1. non-crystalline MgO-doped ZnO (23 mol% MgO): ML-r2SCAN+rVV10 (remark: a learned potential made the glass) Young's modulus of elasticity 93 GPa
2. non-crystalline Si0.6Al0.4O0.86N0.62: ML-r2SCAN+rVV10 (remark: a learned potential made the glass) Young's modulus of elasticity 166 GPa
3. non-crystalline W0.51Ge0.49O1.44N0.71: ML-r2SCAN+rVV10 (remark: a learned potential made the glass) Young's modulus of elasticity 73 GPa
4. amorphous N83Ni10H7 at 2.493 g/cm³: ML-r2SCAN+rVV10 (remark: a learned potential made the glass) Young's modulus of elasticity 160 GPa